Estimates for ideal, clean interfaces

ML-predicted r²SCAN+rVV10 gives the scheelite CaWO4 (001)/cubic Cs2PtCl6 (100) interface a work of separation of 0.21 J/m².

ML-predicted r²SCAN+rVV10 predicts that R-3m PtCoO2(0001) on P42/mnm ZnF2(100) (remark: this method failed a lab check: work of separation) has a work of separation of 1.85 J/m².

ML-predicted r²SCAN+rVV10 gives I4/mmm TiAl3(112) on P63/mmc Mg(0001) a work of separation of 1.81 J/m².

ML-predicted r²SCAN+rVV10 predicts that R-3m KErS2(10-14) on Pm-3m BaSnO3(100) has a work of separation of 1.68 J/m².

ML-predicted r²SCAN+rVV10 predicts that Pmn21 Cu2CdGeS4(010) on R-3m MgCN2(01-12) has a work of separation of 0.34 J/m².

ML-predicted r²SCAN+rVV10 predicts that the 4H SiC (0001)B/rhombohedral MoS2 (0001) interface has a work of separation of 0.64 J/m².

ML-predicted r²SCAN+rVV10 gives the tetragonal LuVO4 (100)/tetragonal Zr3GeO8 (101) interface a work of separation of 1.22 J/m².

ML-predicted r²SCAN+rVV10 gives the orthorhombic Zr2Se (100)/tetragonal MnPd (110) interface a work of separation of 2.37 J/m².

ML-predicted r²SCAN+rVV10 gives Fm-3m TiN(100) on P4/mmm FePt(100) a work of separation of 2.61 J/m².

ML-predicted r²SCAN+rVV10 predicts that the α-Mg3Sb2 (10-11)/orthorhombic Rh2S3 (100) interface has a work of separation of 1.15 J/m².

ML-predicted r²SCAN+rVV10 gives the antifluorite Rh2P (111)/hexagonal YB2 (10-11) interface a work of separation of 2.88 J/m².

ML-predicted r²SCAN+rVV10 gives P6/mmm AlB2(0001) on P63/mmc Hf(0001) a work of separation of 5.83 J/m².

ML-predicted r²SCAN+rVV10 predicts that Fm-3m TaC(100) on P4/nmm PbBrF(001) (remark: this method failed a lab check: work of separation) has a work of separation of 0.52 J/m².

ML-predicted r²SCAN+rVV10 gives the cubic Ir3Ge7 (100)/orthorhombic InBr (010) interface (remark: this method failed a lab check: work of separation) a work of separation of 0.77 J/m².

ML-predicted r²SCAN+rVV10 gives I4/mcm Ir3Si(001) on P63/mmc Re(0001) a work of separation of 5.81 J/m².

ML-predicted r²SCAN+rVV10 predicts that the L21 Co2FeAl (111)/tetragonal BaTiO3 (100) interface (remark: this method failed a lab check: work of separation) has a work of separation of 1.98 J/m².